Machine-learning estimates for materials that may not exist (not first-principles results):

With ML-DFT-r2SCAN, we obtain for Pd7N2Se2 [Cmm2] a predicted band gap of 0.00 eV.